Estimated by a model fitted to DFT

compound & theory & remark & result \\
\hline
YNi2(100)/Mo3Te4(10-11) stack & ML-estimated r²SCAN+rVV10 & - & separation work 2.23 J m-2 \\
Al(001) on Mo2N(100) (anti-anatase structure) & ML-estimated r²SCAN+rVV10 & this method has passed no lab check, and failed one on pairs that react & ideal work of separation (W_sep) 2.86 J m-2 \\
I4/mmm TiAl3(101) on Fd-3m TiW(110) [bcc (110)] & ML-estimated r²SCAN+rVV10 & - & separation work 3.68 J m-2 \\
Zr3Te(101)/LaZn5(10-10) stack & ML-estimated r²SCAN+rVV10 & - & separation work 2.34 J m-2 \\
Th(110)/Ni3C(01-12) stack & ML-estimated r²SCAN+rVV10 & - & separation work 3.76 J m-2 \\
PtGe2(110)/NaBr(100) stack & ML-estimated r²SCAN+rVV10 & this method failed a lab check: work of separation & separation work 0.22 J m-2 \\
Cmce Bi2TeO6(010) on I-4 Cu2ZnSnS4(001) & ML-estimated r²SCAN+rVV10 & - & separation work 1.08 J m-2 \\
Fe3Al2Si4(010)/Y2Ti2O7(110) stack & ML-estimated r²SCAN+rVV10 & this method failed a lab check: work of separation & separation work 1.9 J m-2 \\
SnF4(001)/KH(100) stack & ML-estimated r²SCAN+rVV10 & - & separation work 0.46 J m-2 \\
Cu3Sn(021)/Fe3Al(110) stack & ML-estimated r²SCAN+rVV10 & - & separation work 3.23 J m-2 \\
MnP-structured PdSi(111)/Cr(110) interface & ML-estimated r²SCAN+rVV10 & this method has passed no lab check, and failed one on pairs that react & ideal work of separation (W_sep) 3.55 J m-2 \\
Sc5Si3(0001)/Mg2Sn(111) stack & ML-estimated r²SCAN+rVV10 & this method failed a lab check: work of separation & separation work 2.17 J m-2 \\
P63/mmc Co(10-10) on P-3m1 Sm2O2S(0001) & ML-estimated r²SCAN+rVV10 & this method failed a lab check: work of separation & separation work 1.63 J m-2 \\
Li(100)/ZrMo2(100) stack & ML-estimated r²SCAN+rVV10 & - & separation work 2.21 J m-2 \\
TeO3(01-12)/triclinic HfZrO4(001) [baddeleyite (001)] stack & ML-estimated r²SCAN+rVV10 & - & separation work 3.16 J m-2 \\
NdHg(110)/NiGe(101) stack & ML-estimated r²SCAN+rVV10 & - & separation work 2.49 J m-2 \\